| Compound | Symmetry | Case | Functional | Remark | Result |
|---|---|---|---|---|---|
| SrCN<sub>2</sub>(01-12)/SnSb<sub>2</sub>Te<sub>4</sub>(0001) interface | - | - | ML-r²SCAN+rVV10 | this method failed a lab check | work of separation 0.29 J/m² |
| Nb<sub>2</sub>Ti<sub>3</sub>Mo<sub>4</sub>(103) surface | I4/mmm, No. 139 | - | ML-DFT (r2SCAN) | - | work function 3.95 eV |
| triclinic Hg$_7$In$_{32}$Se$_{24}$Tc | P1 | - | ML-r²SCAN+rVV10 | - | predicted band gap 0.00 eV |
| Sr<sub>2</sub>Bi<sub>2</sub>O<sub>5</sub> | P2<sub>1</sub>/m, No. 11 | Te dopant on an O site, in the growth limit that most favours this defect | ML-r²SCAN with HSE06 band edges | further charges may be stable | formation energy with Fermi level in mid gap 2.92 eV |
| Pd5Te7 | P1 | - | ML-r²SCAN+rVV10 | - | shear modulus 20.7 GPa |
| glassy La<sub>0.59</sub>Hf<sub>0.41</sub>O<sub>0.283</sub>N<sub>0.948</sub> | - | - | ML-DFT (r2SCAN) | a learned potential made the glass | static dielectric constant 26.3 |
| GaAs0.4375Sb0.5625/In0.8125Ga0.1875As on InAs(110) | - | - | ML-HSE06 + SOC | this method failed a lab check | hole barrier from the first layer into the second 0.43 eV |
| glassy 57SiO<sub>2</sub>·31.2TiO<sub>2</sub>·7.5P<sub>2</sub>O<sub>5</sub>·4.3ZrO<sub>2</sub> | - | - | ML-DFT (r2SCAN) | a learned potential made the glass | static dielectric constant 6.85 |
| ZrMn4PoSbP2 | P21/m | - | ML-DFT (r2SCAN) | - | formation energy -0.55 eV/atom |
| largely disordered Be3Ni on amorphous Al2O3 | - | - | ML-DFT (r2SCAN) | a learned potential made the glass; this method failed a lab check | effective work function 3.98 eV |
| glassy Si<sub>0.78</sub>Ta<sub>0.16</sub>Mg<sub>0.06</sub>O<sub>1.52</sub>N<sub>0.334</sub> | - | - | ML-DFT (r2SCAN) | a learned potential made the glass | predicted gap with tail states 2.78 eV |
| ScRuNOF<sub>6</sub> | Imm2, No. 44 | - | ML-hybrid DFT (HSE06) | - | predicted band gap 3.74 eV |